Neural-network predictions (not calculations)

crystal  space group  functional  C11 [GPa]
AlIn₅Mg  P4/mmm, No. 123  ML-r2SCAN  57
Pb2Ti2CrO9  Pbam  ML-r2SCAN+U  184